Approximate values from a learned model for materials that may not exist (not first-principles results)

a stack of two ZnZrTeO₆ monolayers was studied in ML-r2SCAN+rVV10 (remark: this method failed a lab check), where its work of separation equals 0.446 J m⁻².